Neural-network predictions.

[ML-r2SCAN+rVV10 with HSE06 band edges] BaSnO3(110) (Pm-3m) covered by CsBr(110) (Pm-3m): VBM of CsBr relative to BaSnO3 = 0.1 eV
[ML-RPBE] MgZnGe2As4 (space group I-42m), (102) surface: Ead of H using RPBE = -0.2 eV